Estimated by a model fitted to DFT

3C-SiC, nearest-neighbour pair of the Br_Si substitutional defect and F substituting for Si / ML-estimated HSE06 (remark: shallow levels aren't counted) / position of the 0/-1 level above the VBM: 2.23 eV
polar orthorhombic HfO2, La on the Hf sublattice in the first coordination shell of Ni at an interstitial site / estimated HSE06 (remark: shallow levels aren't counted) / ε(+1/0) − E_V: 2.55 eV